Estimates, from a fitted model

BaCaZnSb1.6P0.4 has an ML-estimated forbidden gap of 0.32 eV at room temperature.
Exercise 4. Use the fact that the ML-estimated band gap of Na0.5K0.5Ag2PS4 (I-42m, no. 121) is 3.6 eV.
The room-temperature ML-estimated band-gap energy in Sr2MnReO6 is 1.4 electron volts.
By comparison, the ML-estimated band gap energy of K2LiAlAs2 is 1.63 eV.
Right, the ML-estimated fundamental band gap of TaAgS2O7 is 3.38 electron volts.
Na9PbAs9S19 (Fm-3m, no. 225) exhibits an ML-estimated fundamental gap of 2.1 eV.
ML-estimated band gap of Tl4SnBr6 is 2.39 eV at RT.
The ML-estimated fundamental gap of La3CuGeS10, for what it's worth, is 0.93 eV.